Calculated results with some random noise added

formula; case; method; binding energy Eb (Ta(Hf)⁰ + Zr(Hf)⁰ ⇌ (Ta(Hf)–Zr(Hf))⁰, energy cost of separating the pair) [eV]
monoclinic hafnia; Zr(Hf)–Ta(Hf) complex; approximate HSE; 0.13